# Learned estimates of DFT results for known or invented materials

| compound | symmetry | case | theory | result |
|---|---|---|---|---|
| LaCuS3 | P21 | (10-2) surface | ML-r2SCAN meta-GGA | surface energy 0.49 J/m² |
| Y8V2Ga | C2/m | - | ML-r2SCAN meta-GGA | plasma frequency 1.38 eV |
| In4SnS8 | R3m | - | ML-r2SCAN meta-GGA | hole mass 1.85 m_e |
| BaAl4SnO2(BiO3)4 | P-1 | - | ML-HSE06 hybrid DFT | estimated band gap 3.11 eV |